Machine-learning estimates, not calculations

According to estimated r²SCAN, platinum-vacancy-assisted migration of platinum-site vanadium in fcc Pt has a migration barrier of 1.2 eV.
According to ML-HSE06, In on Zn's site next to interstitial F in wurtzite ZnO (space group P63mc) has a E_B (neutral) of 2.65 eV.
According to surrogate HSE06, the nearest-neighbour configuration of an interstitial Ga atom and C substituting for Ga in wurtzite GaN (remark: shallow levels aren't counted) has a ε(+2/+1) referenced to the valence band edge of 2.48 eV.
According to ML-estimated HSE06, the Ga-on-C substitution in the first coordination shell of the F interstitial in diamond has a binding energy of the pair in charge state 0 of 2.59 eV.
At the ML-estimated HSE06 level, one S atom in place of a host O atom immediately neighbouring substitutional Ba on the Hf site in HfO2 (space group Pca21) shows a binding energy (positive if they attract) (between neutral defects) of 2.79 eV.
According to surrogate HSE06, a Cl atom occupying a Se site paired with Ti substituting for Zn in zinc-blende ZnSe (space group F-43m) has a defect-pair binding energy for Cl_Se(+1) + Ti_Zn(0) → Cl_Se–Ti_Zn(+1) of 0.38 eV.
According to estimated HSE06, Br on Si's site next to P on C's site in 4H-SiC has an association energy for Br_Si(+3) + P_C(+1) → Br_Si–P_C(+4) of -1.45 eV.
At the ML-HSE06 level, Ta on the Ca sublattice next to Be on the Ca sublattice in fluorite CaF2 shows a binding energy associated with Be_Ca(0) + Ta_Ca(0) → Be_Ca–Ta_Ca(0) of 0.81 eV.
According to ML-HSE06, a complex of Ca on the B site and Ta replacing a B atom in zinc-blende BAs has a binding energy (positive if they attract) (Ca_B(-1) + Ta_B(0) → Ca_B–Ta_B(-1)) of 0.34 eV.
At the surrogate HSE06 level, a complex of substitutional Nb on the Si site and the Sb_Si substitutional defect at nearest-neighbour separation in α-quartz SiO2 (remark: shallow levels aren't counted) shows a transition level below conduction band (+2/+1) of 4.38 eV.
At the ML-predicted HSE06 level, the S_O-V_O complex in Si2N2O (space group Cmc21) (remark: shallow levels aren't counted) shows a ε(+2/0) − E_V of 1.37 eV.
At the ML-estimated HSE06 level, niobium substituting for gallium next to a gallium atom at an interstitial site in monoclinic Ga2O3 shows a binding energy (positive if they attract) (Nb_Ga(0) + Ga_i(+3) → Nb_Ga–Ga_i(+3)) of 0.75 eV.
At the surrogate HSE06 level, substitutional yttrium on the silicon sublattice paired with a vacancy on the silicon site in β-Si3N4 shows a fixed-charge binding energy for Y_Si(-1) + v_Si(-2) → Y_Si–v_Si(-3) of 0.33 eV.
At the ML-predicted HSE06 level, a single In atom replacing Zr as a nearest neighbour of a single K interstitial in baddeleyite (ZrO2) shows a defect-pair binding energy for In_Zr(0) + K_i(+1) → In_Zr–K_i(+1) of 0.31 eV.
At the ML-hybrid DFT (HSE06) level, a Na interstitial adjacent to a vanadium interstitial in hexagonal BN (remark: shallow levels aren't counted) shows a transition level above valence band (+2/+1) of 2.67 eV.
According to surrogate HSE06, P substituting for Ge and the Nb-on-Si substitution on neighbouring sites in zinc-blende SiGe (an ordered alloy) has a binding energy (positive if they attract) (Fermi level at the valence band's top) of -0.07 eV.
According to ML-predicted HSE06, P on the In site next to a Si_O substitution in cubic In2O3 has a binding energy evaluated at the conduction band's bottom of 2.61 eV.
According to ML-hybrid DFT (HSE06), Ca on La's site next to interstitial vanadium (V, which isn't a vacancy) in hexagonal La2O3 (space group P-3m1) has an E_bind for Ca_La (q = -1) + vanadium_i (q = +1) ⇌ (Ca_La-vanadium_i) (q = 0) (positive if bound) of 0.5 eV.
At the ML-predicted HSE06 level, potassium substituting for silicon beside a B_Hf substitution in zircon-type HfSiO4 shows a binding energy (positive if they attract) (B_Hf(-1) + K_Si(+1) → B_Hf–K_Si(0)) of 3.18 eV.
At the ML-HSE06 level, F on O's site next to K on Be's site in wurtzite BeO (remark: shallow levels aren't counted) shows a +1/0 charge-state transition energy above the VBM of 1.22 eV.
According to ML-estimated HSE06, Nb on Si's site next to interstitial F in zircon-type ZrSiO4 has a binding energy at E_F = mid-gap of 1.07 eV.
According to ML-HSE06, a single Zr atom replacing Al immediately neighbouring Na substituting for Al in wurtzite AlN (space group P63mc) has an energy gain upon Na_Al(-2) + Zr_Al(0) → Na_Al–Zr_Al(-2) of 0.27 eV.
At the ML-estimated HSE06 level, the first-neighbour pair formed by substitutional Re on the Hf site and the Re_Hf substitutional defect in Hf0.5Zr0.5O2 in hafnia's polar orthorhombic form, with Hf and Zr in alternate (001) planes (remark: shallow levels aren't counted) shows a transition level above valence band (-3/-4) of 5.03 eV.
At the estimated HSE06 level, interstitial Mn and substitutional C on the Al site side by side in alpha-Al2O3 (space group R-3c) (remark: shallow levels aren't counted) shows a thermodynamic +3/+2 level above the valence band of 2.42 eV.